Properties predicted by machine learning for possibly hypothetical materials

Calculations on the interface between a-Tb0.9Hf0.1O1.55 and Ge with ML-r²SCAN with hybrid band edges (remark: a learned potential made the glass; this method failed a lab check; 4f levels left out) yield an electron barrier of 2.48 eV. With ML-r²SCAN with hybrid band edges, we obtain for the interface between a-Si2O3 and GaN (remark: a learned potential made the glass; this method failed a lab check) an electron barrier of 4.03 eV. Calculations on amorphous Sc0.6Al0.4O1.5 on monolayer WSe2 with ML-r²SCAN with hybrid band edges (remark: a learned potential made the glass; this method failed a lab check) yield an electron barrier of 1.91 eV. With ML-r²SCAN with hybrid band edges, we obtain for amorphous Hf0.8Mg0.2O1.1N0.47 on monolayer MoTe2 (remark: a learned potential made the glass; this method failed a lab check) an electron barrier of 1.80 eV. Calculations on the interface between a-La0.7Si0.3O1.65 and ML MoS2 with ML-r²SCAN with hybrid band edges (remark: a learned potential made the glass; this method failed a lab check) yield an electron barrier of 3.72 eV. Calculations on the interface between a-Ti0.6Be0.4O1.6 and Si with ML-r²SCAN with hybrid band edges (remark: a learned potential made the glass; this method failed a lab check) yield an electron barrier of 0.30 eV. Calculations on the interface between a-Hf0.9P0.1O2.05 and ML WS2 with ML-r²SCAN with hybrid band edges (remark: a learned potential made the glass; this method failed a lab check) yield an electron barrier of 1.94 eV. With ML-r²SCAN with hybrid band edges, we obtain for the interface between a-YTaO4 and GaN (remark: a learned potential made the glass; this method failed a lab check) an electron barrier of 1.56 eV. Calculations on the interface between a-Ba2Sc2O5 and 3C-SiC with ML-r²SCAN with hybrid band edges (remark: a learned potential made the glass; this method failed a lab check) yield an electron barrier of 2.45 eV. With ML-r²SCAN with hybrid band edges, we obtain for the interface between a-Tm0.7In0.3O1.5 and ML MoS2 (remark: a learned potential made the glass; this method failed a lab check; 4f levels left out) an electron barrier of 1.94 eV. With ML-r²SCAN with hybrid band edges, we obtain for the interface between a-Pr2Si2O7 and 4H-SiC (remark: a learned potential made the glass; this method failed a lab check; 4f levels left out) an electron barrier of 1.63 eV. With ML-r²SCAN with hybrid band edges, we obtain for the interface between a-Ca0.7Al0.3O1.15 and InGaAs2 (remark: a learned potential made the glass; this method failed a lab check) an electron barrier of 2.60 eV.